Estimates, from a fitted model

For each compound: ML-estimated total thermal conductivity [W/(m K)]; ML-estimated fusion temperature [kelvin]; ML-estimated rigidity modulus [gigapascals]; ML-estimated indentation hardness [GPa]; ML-estimated bulk modulus [GPa]
K3VSe4 is 0.9, 978, 6.7, 0.9, 18
SbI2Br5Cl2 is 0.61, 353, 4.87, 0.73, 9
O4Pr0.99Sc0.01V is 6.5, 1988, 42.4, 5.4, 110
NaAg9Te5 is 0.22, 1070, 12.1, 0.58, 48
H5C4Se4SN is 1.6, 459, 5.2, 1.4, 11
CsAg5O3 is 0.8, 959, 11.3, 1.7, 41
Y2Se3Cl24 is 1.0, 344, 5.01, 0.8, 10
CsGa5S8 is 1.4, 1329, 19.9, 3.4, 34
PrSc0.95Se0.3Te0.7 is 3.5, 1790, 32.7, 3.0, 62
CuLaSCl2 is 0.8, 1083, 22.7, 1.6, 49
NdTl3Ge2O7 is 1.1, 1239, 22.4, 3.0, 52
Sb2Se2Yb is 2.4, 1351, 21.7, 1.8, 48
GdAgO2 is 4.7, 1987, 31.1, 4.2, 110
Ba4ZrAs4 (space group P-43n) is 0.9, 1718, 19.3, 2.8, 36
SrGeAs2 is 2.7, 1229, 20.7, 4.1, 47
Zr0.41Ti0.59CoSb is 13, 1745, 78, 7.5, 130